Estimated by a model fitted to DFT

Be (0001) on top of Ti-terminated Ti2AlN (0001) (211 MAX structure) by ML-estimated r2SCAN+rVV10 (remark: this method has passed no lab check, and failed one on pairs that react) => work of separation (WoS) 4.6 J/m^2
tetragonal Ta2Ni (110) on orthorhombic BaCu2Se2 (001) by ML-estimated r2SCAN+rVV10 (remark: this method failed a lab check: work of separation) => work of interfacial separation 3.7 J/m^2
Cmcm Pd3Te2(110) on P63/mmc Ti2GaN(0001) by ML-estimated r2SCAN+rVV10 => work of interfacial separation 4.1 J/m^2
hcp Lu (0001) on α-Pt2Si (101) by ML-estimated r2SCAN+rVV10 => work of interfacial separation 3.9 J/m^2
tetragonal MoO2 (101) on rhombohedral MgTiO3 (01-12) by ML-estimated r2SCAN+rVV10 (remark: this method failed a lab check: work of separation) => work of interfacial separation 3.1 J/m^2
cubic Ir (110) on cubic Rb2Se (110) by ML-estimated r2SCAN+rVV10 (remark: this method failed a lab check: work of separation) => work of interfacial separation 1.4 J/m^2
Pm-3m TbHg(111) on Fm-3m Xe(111) by ML-estimated r2SCAN+rVV10 (remark: this method failed a lab check: work of separation) => work of interfacial separation 0.5 J/m^2
hexagonal NbB2 (10-11) on hexagonal ZnO (10-10) by ML-estimated r2SCAN+rVV10 (remark: this method failed a lab check: work of separation) => work of interfacial separation 1.5 J/m^2
hexagonal FeSn (0001) on half-Heusler HoAuSn (110) by ML-estimated r2SCAN+rVV10 (remark: this method failed a lab check: work of separation) => work of interfacial separation 2.4 J/m^2
oP10-CrB4 (101) on cubic HfW2 (100) by ML-estimated r2SCAN+rVV10 => work of interfacial separation 5.6 J/m^2
R-3m Bi4Se3(0001) on I4/mmm Gd2BiO2(101) by ML-estimated r2SCAN+rVV10 => work of interfacial separation 0.6 J/m^2
hexagonal Mg (10-10) on C15 PrMg2 (100) by ML-estimated r2SCAN+rVV10 => work of interfacial separation 1.6 J/m^2